Estimated by a model fitted to DFT

Q: What does ML-predicted r2SCAN+rVV10 give for LaBi(100) grown on YAg(100)?
A: The work of separation W_sep is 1.63 J/m2.

Task: estimate the ML-predicted r2SCAN+rVV10 result for Ba₂ZnN₂(101) grown on HfS₂(0001).
Answer: work of separation W_sep 0.66 J/m2

Task: estimate the ML-predicted r2SCAN+rVV10 result for Pd₇Se₄(010) grown on TaAs(001).
Answer: work of separation W_sep 3.51 J/m2

Task: estimate the ML-predicted r2SCAN+rVV10 result for TiRu(111) grown on ε-GaSe(0001) (remark: this method failed a lab check: work of separation).
Answer: work of separation W_sep 1.53 J/m2

Q: What does ML-predicted r2SCAN+rVV10 give for ZrGe(110) grown on HfSi₂(021)?
A: The work of separation W_sep is 2.49 J/m2.

Task: estimate the ML-predicted r2SCAN+rVV10 result for Cmcm ZrSi(010) on P-3m1 CaZn2As2(0001) (remark: this method failed a lab check: work of separation).
Answer: work of separation W_sep 1.14 J/m2

Q: What does ML-predicted r2SCAN+rVV10 give for Nb(100) grown on Y₂Si₂O₇(010) (remark: this method failed a lab check: work of separation)?
A: The work of separation W_sep is 1.77 J/m2.

Task: estimate the ML-predicted r2SCAN+rVV10 result for SrRuO₃(010) grown on KMgF₃(100) (remark: this method failed a lab check: work of separation).
Answer: work of separation W_sep 1.94 J/m2

Q: What does ML-predicted r2SCAN+rVV10 give for Fm-3m Co(111) on P21/c HfO2(10-1) (remark: this method failed a lab check: work of separation)?
A: The work of separation W_sep is 1.69 J/m2.

Q: What does ML-predicted r2SCAN+rVV10 give for Sb₂S₃(101) grown on PdS₂(001)?
A: The work of separation W_sep is 0.26 J/m2.

Q: What does ML-predicted r2SCAN+rVV10 give for Fm-3m HfC(100) on I4/mcm V5Si3(100)?
A: The work of separation W_sep is 4.88 J/m2.

Q: What does ML-predicted r2SCAN+rVV10 give for TaS₃(102̄) grown on RhSi(100)?
A: The work of separation W_sep is 0.82 J/m2.

Q: What does ML-predicted r2SCAN+rVV10 give for ZrGe₂(010) grown on Cu₂CdSnS₄(001) (remark: this method failed a lab check: work of separation)?
A: The work of separation W_sep is 1.79 J/m2.

Task: estimate the ML-predicted r2SCAN+rVV10 result for Im-3 IrP3(110) on Fd-3m Si(100).
Answer: work of separation W_sep 2.42 J/m2

Task: estimate the ML-predicted r2SCAN+rVV10 result for Pb(111) on ZrSi2(001) (C49 structure) (remark: this method has passed no lab check, and failed one on pairs that react).
Answer: work of separation W_sep 1.25 J/m2

Task: estimate the ML-predicted r2SCAN+rVV10 result for Pb(100) grown on ZnSnP₂(110) (remark: this method failed a lab check: work of separation).
Answer: work of separation W_sep 0.82 J/m2

Task: estimate the ML-predicted r2SCAN+rVV10 result for WB(001) grown on PaAs₂(001).
Answer: work of separation W_sep 2.22 J/m2

Q: What does ML-predicted r2SCAN+rVV10 give for Fm-3m Co(111) on Pm-3m NdZn(100)?
A: The work of separation W_sep is 3.2 J/m2.

Q: What does ML-predicted r2SCAN+rVV10 give for MoP₂(010) grown on RuIn₃(001) (remark: this method failed a lab check: work of separation)?
A: The work of separation W_sep is 1.62 J/m2.

Q: What does ML-predicted r2SCAN+rVV10 give for Ru(0001) on RuSi(110) (caesium chloride structure) (remark: this method has passed no lab check, and failed one on pairs that react)?
A: The work of separation W_sep is 4.81 J/m2.

Q: What does ML-predicted r2SCAN+rVV10 give for TiPtGe(100) grown on RbI(100)?
A: The work of separation W_sep is 0.58 J/m2.

Task: estimate the ML-predicted r2SCAN+rVV10 result for Cmce CoGe2(201) on P-31m BaSb2O6(10-11) (remark: this method failed a lab check: work of separation).
Answer: work of separation W_sep 1.21 J/m2

Q: What does ML-predicted r2SCAN+rVV10 give for MoSi-ended Mo₃Si(001) with a Nb(110) overlayer (remark: this method has passed no lab check, and failed one on pairs that react)?
A: The work of separation W_sep is 4.51 J/m2.

Task: estimate the ML-predicted r2SCAN+rVV10 result for LuRh₂(100) grown on LaBO₃(101) (remark: this method failed a lab check: work of separation).
Answer: work of separation W_sep 1.84 J/m2